Learned estimates of DFT results:

Calculations on the neutral lanthanum vacancy in orthorhombic IrLa3Ge2 (Pnma) (La-rich) with ML-PBEsol yield a formation energy of 3.17 eV.
Calculations on monolayer α-In2Se3 (tetrahedral In down) on Rh(111) with ML-r2SCAN+rVV10 yield an unrelaxed W_sep of 1.24 J/m2.
With ML-r2SCAN, we obtain for the monoclinic MnTi2HfLa2N6 (40-3) surface (C2/m) a surface energy per unit area of 1.25 J/m2.
Calculations on the neutral boron vacancy in tetragonal AgB2 (I4/mcm) (B-rich) with ML-r2SCAN yield a formation energy of 1.23 eV.